Machine-learning estimates, not calculations

compound	method	remark	work of separation [J/m²]
P63/mcm Y5Ge3(0001) on P6/mmm YCo5(0001)	surrogate r2SCAN+rVV10	-	3.8
Au(110) deposited on Y3Ge4(001)	surrogate r2SCAN+rVV10	-	2.7
VP(10-10) deposited on SiTe2(0001)	surrogate r2SCAN+rVV10	-	0.9
Y5Ge3(0001) deposited on BaMg2P2(0001)	surrogate r2SCAN+rVV10	this method failed a lab check: work of separation	1.7
HoHg(110) deposited on CaTiO3(010)	surrogate r2SCAN+rVV10	this method failed a lab check: work of separation	2.2
NbIr(100) deposited on V5Si3(110)	surrogate r2SCAN+rVV10	-	5.3
Ca(110) deposited on GdGaO3(100)	surrogate r2SCAN+rVV10	this method failed a lab check: work of separation	1.6
Y2BiO2(101) deposited on NaN3(01-12)	surrogate r2SCAN+rVV10	this method failed a lab check: work of separation	0.6
ZrTe(10-11) deposited on LaZn(110)	surrogate r2SCAN+rVV10	-	2.2
Fm-3m CoSi2(110) on Fm-3m ScAs(100)	surrogate r2SCAN+rVV10	-	1.8
CuPd(110) on a rutile-structured SiO2(110) substrate	surrogate r2SCAN+rVV10	this method failed a lab check: a work of adhesion's change between two substrates	0.8
Ti2InN(0001) deposited on TiIr3(110)	surrogate r2SCAN+rVV10	-	6.1